Estimates, from a fitted model

# ML-estimated Debye temperature [K]; ML-estimated total thermal conductivity [W/(m K)]; ML-estimated volume per atom [Å^3]
Ga2(MnSi)3: 470, 9, 13.8
Nb3Te5As2: 320, 3.8, 22
lanthanum monoxide: 360, 43, 17.1
MnSb3Au: 180, 4.2, 24
EuCu0.4Ag1.6SnS2Se2 [P3221, no. 154]: 190, 0.55, 25
Sr2Cr3(SO)2: 330, 2.6, 16.0
Ag4LaNd3P2Sb6: 250, 14, 24
NbPtAs: 260, 3.3, 16.0
Mo5AsB2: 470, 22, 12.7
LaV12: 330, 10, 15.4
MgGaGe: 260, 17, 19.3
Ba6GeSb4Se14: 180, 0.47, 31
LaAu0.991Sb1.94Al0.06: 210, 13, 26
Cu0.4Li0.6: 290, 100, 14.7
BiFePO: 220, 5.9, 18.1
CaMg3Si2: 530, 4.4, 22